Neural-network predictions for known or invented materials (not calculations).

At the ML-r²SCAN+rVV10 level, Cu6TaVTe8 in #115 (temperature: 300) shows a mean lattice thermal conductivity with one isotope of each element at 300 K by the Boltzmann equation in r2SCAN of 5.5 W/(m K).

At the ML-HSE06+SOC level, the junction between Al0.75Ga0.25As and InAs, pseudomorphic on AlSb(001) (remark: this method failed a lab check) shows a hole barrier from the first layer into the second of -0.03 eV.

At the ML-r2SCAN meta-GGA level, LaY2Ag3F12 in P-6 (remark: without LO-TO splitting) shows a highest zone-center phonon frequency of 445 cm-1.

According to ML-r²SCAN+rVV10, Ta2C (0001) covered by Tl (0001) (remark: this method failed a lab check) has a work of separation of 2.33 J/m².

At the ML-r²SCAN+U level, MgAlVB2F13 in #1 shows a hole mass of 48 m_e.

At the ML-r2SCAN meta-GGA level, Rh(SeO4)F in #2 (remark: without LO-TO splitting) shows a highest zone-center phonon frequency of 883 cm-1.

According to an ML model of the study of a defect (r²SCAN, against HSE06's band edges), interstitial copper in Bi2GeTa2O9 in #9 (remark: further charges may be stable) has a defect's formation energy in mid-gap, under the growth that favours it of 1.20 eV.

At the ML-r²SCAN+U level, Ba3Ni2O5 in Immm shows a hole mass of 2.13 m_e.

At the ML-r2SCAN meta-GGA level, a (010) slab of Sr2PtRhN2 in #47 shows a surface energy of 1.19 J/m2.

According to ML-r²SCAN+rVV10, a (101) slab of SrAsSe in #62 has an ionization energy of 3.89 eV.

At the ML-r2SCAN meta-GGA level, VNi2Ga on Ga2AsP(001) shows an interface energy of 0.67 J/m².

At the ML-r²SCAN+rVV10 level, a delafossite PtCoO2 (01-12)/zinc-blende ZnTe (110) stack (remark: this method failed a lab check) shows a work of separation of 0.73 J/m².

According to ML-r2SCAN meta-GGA, Ca4Mg5Co2 in #10 has a formation energy of 0.05 eV/atom.

At the ML-r²SCAN+rVV10 level, R-3m RbTbS2(10-11) on P63/mmc Ru(0001), fit 2 (remark: this method failed a lab check) shows a work of separation of 1.31 J/m².

According to ML-r²SCAN and HSE06, Ba2DyRuO6 in #14 has an electronic permittivity of 5.01.

According to ML-r2SCAN meta-GGA, HfSb/Al2O3, with 4.5 interfacial O atoms per nm² (remark: a learned potential made the glass; this method failed a lab check) has an effective work function of 4.05 eV.

According to ML-RPBE, a (001) slab of Fe3Ru3In2Ga4 in #123 has an adsorption energy of O by RPBE of 0.45 eV.

According to ML-r2SCAN meta-GGA, an amorphous SiO2/HfO2 gate stack with 75% Sc–25% Mg oxide dipole layer (remark: a learned potential made the glass; this method failed a lab check; the HfO2 is largely crystalline) has a threshold shift of -0.185 V.

At the ML-r2SCAN meta-GGA level, a (210) slab of Rh2AuSn in #225 shows a surface energy of 1.64 J/m2.

At the ML model of the study of adsorption in HSE06+D4 (starting from r²SCAN's structures) level, the (001) surface of Ni3Ir2Pt in I4/mmm shows an adsorption energy of OH by HSE06+D4 of 0.11 eV.

According to ML-r²SCAN+rVV10, P21/m TiS3(001) on Pnnm FeSe2(101) (remark: this method failed a lab check) has a work of separation of 0.37 J/m².

According to ML-r2SCAN meta-GGA, a (110) slab of CdB3O5(OH) in #33 (from the bulk band edges) has an ionization energy of 7.72 eV.

At the ML-r2SCAN meta-GGA level, Y2ZnAgGa2 in #156 shows a bulk modulus of 80 GPa.

At the ML-r2SCAN meta-GGA level, a neutral nitrogen vacancy defect in SrTaN3 in #1 (N-rich) shows a formation energy of 0.44 eV.

According to ML-r2SCAN meta-GGA, Ta2AlC on AlGaAs2(110) has an interface energy of 0.86 J/m².

At the ML-r2SCAN meta-GGA level, a (012) slab of Ca2RuP4 in #14 shows an adsorption energy of CO by r2SCAN of -1.60 eV.

At the ML-r2SCAN meta-GGA level, Ho2Sc3Ga9 in #63 shows a formation energy of -0.67 eV/atom.

According to ML-r2SCAN meta-GGA, calcium carbonate in #62 (remark: without LO-TO splitting) has a highest zone-center phonon frequency of 1534 cm-1.

According to ML-r2SCAN meta-GGA, Sr3ZrO5 in #71 has a mean lattice thermal conductivity with one isotope of each element at 300 K by the Boltzmann equation in r2SCAN of 3.5 W/(m K).

According to ML-r²SCAN with HSE06 band edges, arsenic on the oxygen site in tantala in #8 (in the growth that favours it most) (remark: further charges may be stable) has a formation energy with Fermi level in mid gap of 1.69 eV.

According to ML-r²SCAN+rVV10, a (012) slab of Cs2ZnTiSe4 in #70 has a surface energy of 0.23 J/m2.

At the ML-BEEF-vdW, on RPBE's structures level, a (013) slab of Lu3Cu4Ge4 in #71 shows an adsorption energy of H by BEEF-vdW of -0.27 eV.